Surrogate-model predictions

## HfO2 (Pca21), F on O's site next to interstitial vanadium (V, which isn't a vacancy)
ML-estimated DFT-HSE06 results
pair binding energy for F_O¹⁺ + vanadiumᵢ²⁺ ⇌ (F_O-vanadiumᵢ)³⁺ (> 0 is attractive): -0.36 eV

## 4H-SiC, As-on-C substitution paired with Ti on the C sublattice at nearest-neighbour distance
surrogate HSE06 results
binding energy of the pair in charge state +2: -0.15 eV